Surrogate-model predictions

With surrogate r²SCAN+rVV10, we obtain for P6/mmm YbSi₂(10-11)/Pnma GeSe(001) (remark: this method failed a lab check: work of separation) an ideal work of separation of 0.63 J/m^2.
With surrogate r²SCAN+rVV10, we obtain for I4₁md NbAs(101)/Im-3m Cr(100) an ideal work of separation of 3.12 J/m^2.
Calculations on Sb(0001) on TiAl-ended Ti3AlC(111) (antiperovskite structure) with surrogate r²SCAN+rVV10 (remark: this method has passed no lab check, and failed one on pairs that react) yield an ideal work of separation of 1.89 J/m^2.
With surrogate r²SCAN+rVV10, we obtain for Fm-3m CaF₂(111)/Immm K₂PtS₂(011) an ideal work of separation of 0.39 J/m^2.